Machine-learning estimates, not calculations

Calculations on Pm3̄m LaCd (110) with a Pm3̄m Ni₃Si (110) overlayer with estimated r2SCAN+rVV10 yield a W_sep of 3.52 J/m².